Throughout this document, values are a machine-learned model's estimates of what the named functional would produce, not calculations or measurements. Some random noise has been added.

Using surrogate HSE06, we find that the pair binding energy (neutral pair from neutral constituents, energy cost of separating the pair) for Re on C's site next to S on C's site in C (Fd-3m) is 4.3 eV.
If surrogate HSE06 is used for the Sc–Cu complex (Scᵢ–Cu_Al) in theta-aluminum oxide, the resulting pairing energy for neutral defects (isolated defects minus complex) is 8.87 eV.
If you need the complex binding energy (neutral defects, energy released on pairing) for interstitial Mo next to interstitial Nb in monoclinic ZrO2 (P21/c), surrogate HSE06 gives 0.89 eV.
Using surrogate HSE06, we find that the pairing energy (neutral defects, > 0 is attractive) for Pd_i–Mo_i in molybdenite (moly disulfide) (P63/mmc) is 0.99 eV.
Q: What is the surrogate HSE06 binding energy E_b (neutral defects, energy cost of separating the pair) for a vacancy of Cu next to interstitial Pt in Cu2O (Pn-3m)? A: about 3.5 eV.
In surrogate HSE06, the Eb (neutral pair from neutral constituents, positive means attraction) associated with Au on Ga's site next to C on Ga's site in wurtzite GaN (P63mc) is 3.6 eV.
The surrogate HSE06 data give the neutral-state binding energy for the lithium adatom immediately neighbouring one tungsten atom in place of a host Mo atom in MoS<sub>2</sub> monolayer as about 1.7 eV.
Within the surrogate HSE06 approximation, the binding energy (positive if they attract) (between neutral defects) for Sb on C's site next to interstitial Li in C (Fd-3m) takes the value 0.31 eV.
Turning to an Al–Fe defect pair (Al_Zr–Fe_i) in monoclinic ordered Hf0.5Zr0.5O2 (Pc, no. 7, an ordered alloy), the surrogate HSE06 E_bind (neutral pair from neutral constituents, isolated defects minus complex) amounts to about 5.7 eV.
For reference, the surrogate HSE06 binding energy (neutral defects, energy released on pairing) for the Fe_Ga–Ag_i center in zinc-blende gallium(III) antimonide (F-43m) is 1.0 eV.
For the complex formed by a La substitutional on B and interstitial Cl in c-boron nitride, the pair binding energy for neutral pair from neutral constituents (> 0 is attractive) expected from surrogate HSE06 is 1.3 eV.
We consider the Si_{O}-Si_{O} complex in alpha-Al2O3, for which the surrogate HSE06 binding energy (positive if they attract) (between neutral defects) is 2.0 eV.
As for the chromium-cadmium pair (Cr_{Ga}–Cd_{Ga}) in beta-gallium(III) oxide, the binding energy (positive if bound) for neutral defects with surrogate HSE06 comes out at about 1.63 eV.
As for a pair made of a Se-on-C substitution and an interstitial O atom (Se_C–Oᵢ) in 3C-carborundum (F4̄3m), the pair binding energy (neutral defects, positive means attraction) with surrogate HSE06 comes out at about 1.5 eV.
The surrogate HSE06 value of the binding energy of the complex (neutral defects, isolated defects minus complex) for the O_Te–Ca_Cd complex in zinc-blende cadmium telluride is 1.11 eV.
For reference, the surrogate HSE06 binding energy for neutral defects (positive = bound) for O-site C complexed with O-site S (C_{O}–S_{O}) in anatase (TiO₂) is 1.65 eV.
